None of the values below was calculated or measured; each is a machine-learned estimate of what the named method would yield. Some random noise has been added.

For the binding energy E_b (positive if bound) for neutral pair from neutral constituents of a vacancy of Ge next to interstitial Ti in diamond-cubic Ge (Fd-3m), ML-predicted DFT-HSE06 yields 2.7 eV.
Checked the ML-predicted DFT-HSE06 binding energy (positive if they attract) (between neutral defects) for N on Ge's site next to interstitial F in zinc-blende SiGe (F-43m, an ordered alloy) and got 2.9 eV.
Entry for interstitial Zn neighboring S at the Ge position in zinc blende Si0.5Ge0.5 (F-43m, cubic, compositionally ordered alloy): ML-predicted DFT-HSE06 binding energy (> 0 is attractive) for neutral pair from neutral constituents = 1.6 eV.
Using ML-predicted DFT-HSE06, we find that the binding energy (isolated defects minus complex) for neutral pair from neutral constituents for interstitial C next to interstitial Cu in diamond-cubic Ge (Fd-3m) is about 1.04 eV.
The ML-predicted DFT-HSE06 value of the incremental binding energy (separate cluster and interstitial minus the combined complex, all neutral) for Cl at an interstitial site attached to a complex of one vacancy and three Zn on adjoining lattice sites in diamond cubic Si (Fd-3m) is 5.21 eV.
The ML-predicted DFT-HSE06 functional places the interstitial binding energy (relative to the existing neutral cluster and a distant neutral interstitial, positive if bound) for a complex of one vacancy and four Mg on adjoining lattice sites in diamond-cubic Ge (Fd-3m) after capturing interstitial Au at 4.18 eV.
ML-predicted DFT-HSE06 | a complex of a substitutional cobalt atom and oxygen at an interstitial site (Co_Si–Oᵢ) in diamond cubic elemental silicon | pair binding energy (energy cost of separating the pair) for neutral defects | 0.3 eV
The ML-predicted DFT-HSE06 functional places the association energy (neutral pair from neutral constituents, positive if bound) for the hydrogen–zirconium complex (H_Ge–Zr_i) in germanium at 2.7 eV.
The total binding energy (fully separated minus clustered, neutral charge states throughout) for a vacancy decorated with two N and one Se on adjacent substitutional sites in α-Ge, according to ML-predicted DFT-HSE06, is 5.5 eV.
Going by ML-predicted DFT-HSE06, the binding energy (positive if they attract) (between neutral defects) for a bromine substitutional on germanium paired with a phosphorus substitutional on silicon in zinc-blende SiGe (F-43m, cubic, ordered alloy) should be about 1.9 eV.
The binding energy of the complex (neutral pair from neutral constituents, positive = bound) for S_Ge-Hf_Ge in zinc-blende Si0.5Ge0.5 (chemically ordered alloy), according to ML-predicted DFT-HSE06, is 0.5 eV.
At the ML-predicted DFT-HSE06 level, the binding energy for neutral defects (energy cost of separating the pair) for a Cd-for-Si substitution adjacent to a Co-for-Ge substitution in zincblende Si0.5Ge0.5 (F-43m, alloy with ordered site occupancy) is about 0.4 eV.
The value we adopt for the ML-predicted DFT-HSE06 Eb for neutral defects (> 0 is attractive) of the Ag_Ge-Zn_Ge complex in diamond-cubic Ge (Fd-3m) is about 0.7 eV.
The ML-predicted DFT-HSE06 value of the binding energy E_b (energy cost of separating the pair) for neutral defects for Sr on Si's site next to vanadium on Si's site in zinc-blende SiGe (F-43m, an ordered alloy) is 1.8 eV.
